Note: every value here is a machine-learned estimate of the named method's result; none was calculated or measured. Some random noise has been added.

The ML-estimated HSE06 number for the interstitial trapping energy of the Ni interstitial bound to the vacancy-dopant cluster SbV in silicon (remark: all defects neutral) is 3.3 eV.
Property: pair binding energy (neutral charge states, negative if unbound); system: the nearest-neighbour configuration of the Pd_Ge substitutional defect and the La-on-Ge substitution in Ge (Fd-3m); ML-estimated HSE06 value: 2.09 eV.
When Ge (Fd-3m) containing O at an interstitial site and a substitutional Al atom as nearest neighbours is treated with ML-estimated HSE06, the binding energy (drop in energy from two distant neutral defects to one neutral pair) is about 1.2 eV.
The ML-estimated HSE06 result for the overall cluster binding energy (all species neutral, positive when more stable than the fully separated parts) of a cluster of one B and three Be substituted next to a vacancy in Ge (Fd-3m) is 2.02 eV.
For a vacancy decorated with one Be on adjacent substitutional sites in germanium with an interstitial Nb atom attached (remark: all defects neutral), ML-estimated HSE06 gives the interstitial trapping energy as 3.2 eV.
Method: ML-estimated HSE06; property: pair binding energy (energy of the isolated neutral defects minus that of the neutral pair); structure: a defect pair in silicon with the F_Si substitutional defect next to Ni occupying one Si site; value: 1.83 eV.
For a system consisting of one Li atom in an interstitial position held at a complex of one vacancy and four C on adjoining lattice sites in Ge (Fd-3m) (remark: all defects neutral), the ML-estimated HSE06 stepwise interstitial binding energy is 2.8 eV.
